Machine-learning estimates for materials that may not exist (not simulated directly):

[ML-DFT-r2SCAN] Sr3PdIn3Ge2 in P-62m: ε2^inter(5 eV) = 5.17
[ML-DFT-r2SCAN] Ru₃In₂Nb₃TiTa in P4̄m2: ε2^inter(0.5 eV) = 39.3
[ML-DFT-r2SCAN] MoPt3 in P63/mmc: ε2^inter(5 eV) = 8.11
[ML-DFT-r2SCAN] Pd6CuAl2 in C2/m: ε2^inter(3 eV) = 9.0
[ML-r²SCAN shifted to the HSE06 gap] Na2In2RuO6 in C2/m: zero-frequency electronic refractive index = 2.15
[ML-DFT-r2SCAN] La2ZrP3Pt2Rh in P-4: real relative permittivity (n² − k²) at 633 nm = 8.3
[ML-DFT-r2SCAN] AuSc₃B in R3̄m: visible transmittance T_vis at a film thickness of 10 nm = 34.4 %
[ML-r²SCAN with HSE06 band edges] V₂Be₃O₈ in R3̄m, N incorporated on the O sublattice (N_O), at the allowed chemical potentials that minimize its formation energy (remark: further charges may be stable): formation energy at the VBM for charge state 0 = 3.51 eV
[ML-DFT-PBEsol] Ru₄MgGe₂ in P4₂/mnm: density of states at the Fermi energy = 0.71 per eV per atom
[ML-r²SCAN+rVV10] rhombohedral trinickel diselenide (101̄1) on a tetragonal strontium peroxide (001) substrate: shortest nearest-neighbour distance across the interface = 2.31 Å
[ML-r²SCAN+U] GaCr₃Tl₄Cs₂F₁₈ in Cc: vibrational Helmholtz energy A_vib at 298 K = -12 meV atom⁻¹
[ML-r²SCAN+U] RhAu₂FeO₄ in R3̄m, temperature: 300 K: median mean free path of heat carriers = 80 nm